Estimated by a model fitted to DFT

wurtzite aluminum nitride in P6<sub>3</sub>mc, complex formed by the carbon interstitial and a molybdenum-on-aluminum substitution (C<sub>i</sub>–Mo<sub>Al</sub>)
functional: estimated HSE06
complex binding energy (isolated defects minus complex) for (Mo<sub>Al</sub>–C<sub>i</sub>)<sup>•••</sup> formed from Mo<sub>Al</sub><sup>••</sup> + C<sub>i</sub><sup>•</sup>: -0.27 eV

rutile TiO2 in P42/mnm, C on Ti's site next to interstitial Fe
functional: estimated HSE06
complex binding energy (isolated defects minus complex) for neutral pair from neutral constituents: 1.17 eV

tetragonal zirconium dioxide, As<sub>i</sub> migration, +5 charge state
functional: ML-estimated HSE06
migration barrier: 2.64 eV

IGZO in P2/m, complex formed by a nitrogen-on-oxygen substitution and a lanthanum-on-gallium substitution (N<sub>O</sub>–La<sub>Ga</sub>), an ordered alloy
functional: ML-predicted HSE06
complex binding energy (isolated defects minus complex) for (La<sub>Ga</sub>–N<sub>O</sub>)<sup>•••••</sup> formed from La<sub>Ga</sub><sup>•</sup> + N<sub>O</sub><sup>••••</sup>: 0.32 eV

zinc-blende Si<sub>0.5</sub>Ge<sub>0.5</sub>, complex formed by the nitrogen interstitial and a gold-on-silicon substitution (N<sub>i</sub>–Au<sub>Si</sub>), an ordered alloy
functional: ML-estimated HSE06
complex binding energy (isolated defects minus complex) for (Au<sub>Si</sub>–N<sub>i</sub>)′ formed from Au<sub>Si</sub>′ + N<sub>i</sub><sup>×</sup>: 0.72 eV

alpha-quartz silica in P3<sub>2</sub>21, complex formed by the sodium interstitial and a fluorine-on-oxygen substitution (Na<sub>i</sub>–F<sub>O</sub>)
functional: ML-estimated HSE06
complex binding energy (isolated defects minus complex) for (F<sub>O</sub>–Na<sub>i</sub>)′′ formed from F<sub>O</sub>′ + Na<sub>i</sub>′: 0.1 eV

cubic gallium arsenide, complex formed by the chromium interstitial and gallium on the arsenic site (Cr<sub>i</sub>–Ga<sub>As</sub>)
functional: ML-HSE06
complex binding energy (isolated defects minus complex) for (Ga<sub>As</sub>–Cr<sub>i</sub>)<sup>×</sup> formed from Ga<sub>As</sub>′ + Cr<sub>i</sub><sup>•</sup>: 1.49 eV

hafnon (hafnium silicate), complex formed by a selenium-on-oxygen substitution and a nitrogen-on-oxygen substitution (Se<sub>O</sub>–N<sub>O</sub>)
functional: surrogate HSE06
remark: shallow levels aren't counted
(−/3−) charge transition level above the VBM: 7.23 eV

m-hafnia, complex formed by the nitrogen interstitial and the fluorine interstitial (N<sub>i</sub>–F<sub>i</sub>)
functional: ML-estimated HSE06
complex binding energy (isolated defects minus complex) for (F<sub>i</sub>–N<sub>i</sub>)<sup>••</sup> formed from F<sub>i</sub><sup>×</sup> + N<sub>i</sub><sup>••</sup>: 1.42 eV

zinc-blende boron arsenide, Be<sub>i</sub> migration, +2 charge state
functional: ML-predicted r²SCAN
migration barrier: 1.09 eV

β-gallium(III) oxide, gallium-vacancy-assisted migration of gallium-site copper, -5 charge state
functional: surrogate r²SCAN
migration barrier: 1.86 eV

bulk 2H-tungsten disulfide, Ge<sub>i</sub> migration, neutral
functional: surrogate r²SCAN
migration barrier: 1.09 eV

zinc-blende ZnTe, complex formed by a strontium-on-zinc substitution and an antimony-on-zinc substitution (Sr<sub>Zn</sub>–Sb<sub>Zn</sub>)
functional: ML-HSE06
remark: shallow levels aren't counted
(0/−) charge transition level above the VBM: 1.4 eV

zirconium silicate in I4<sub>1</sub>/amd, complex formed by the carbon interstitial and a scandium-on-zirconium substitution (C<sub>i</sub>–Sc<sub>Zr</sub>)
functional: ML-estimated HSE06
complex binding energy (isolated defects minus complex) for (Sc<sub>Zr</sub>–C<sub>i</sub>)′′′ formed from Sc<sub>Zr</sub>′ + C<sub>i</sub>′′: -0.61 eV

wurtzite beryllium oxide, complex formed by a scandium-on-beryllium substitution and a sulfur-on-oxygen substitution (Sc<sub>Be</sub>–S<sub>O</sub>)
functional: estimated HSE06
complex binding energy (isolated defects minus complex) for Fermi level in the middle of the gap: 0.28 eV

Ge in Fd-3m, Ga migration by the vacancy mechanism, diamond-cubic, on Ge's site, paired with a vacancy of Ge, charge -1
functional: ML-estimated r²SCAN
migration barrier: 0.88 eV

rutile germania, Mo<sub>i</sub> migration, neutral
functional: ML-r²SCAN
migration barrier: 1.67 eV

alpha-aluminum oxide in R-3c, complex formed by the hydrogen interstitial and the cobalt interstitial (H<sub>i</sub>–Co<sub>i</sub>)
functional: estimated HSE06
remark: shallow levels aren't counted
(3+/2+) charge transition level above the VBM: 2.67 eV

bixbyite yttria, Cu<sub>i</sub> migration, +2 charge state
functional: ML-estimated r²SCAN
migration barrier: 0.87 eV

4H-silicon carbide, complex formed by the chlorine interstitial and the carbon self-interstitial (Cl<sub>i</sub>–C<sub>i</sub>)
functional: surrogate HSE06
complex binding energy (isolated defects minus complex) for Fermi level at the conduction band minimum: 1.41 eV

zinc-blende indium phosphide in F-43m, complex formed by a tin-on-indium substitution and a nitrogen-on-phosphorus substitution (Sn<sub>In</sub>–N<sub>P</sub>)
functional: ML-estimated HSE06
complex binding energy (isolated defects minus complex) for Fermi level at the valence band maximum: -0.08 eV

disilicon dinitride oxide in Cmc2<sub>1</sub>, complex formed by a tellurium-on-nitrogen substitution and a manganese-on-silicon substitution (Te<sub>N</sub>–Mn<sub>Si</sub>)
functional: ML-predicted HSE06
complex binding energy (isolated defects minus complex) for (Mn<sub>Si</sub>–Te<sub>N</sub>)<sup>×</sup> formed from Mn<sub>Si</sub>′ + Te<sub>N</sub><sup>•</sup>: 1.91 eV

bixbyite scandia, Co<sub>i</sub> migration, +2 charge state
functional: surrogate r²SCAN
migration barrier: 1.35 eV

zinc-blende gallium phosphide, complex formed by a tin-on-gallium substitution and a beryllium-on-gallium substitution (Sn<sub>Ga</sub>–Be<sub>Ga</sub>)
functional: ML-predicted HSE06
complex binding energy (isolated defects minus complex) for neutral pair from neutral constituents: 2.63 eV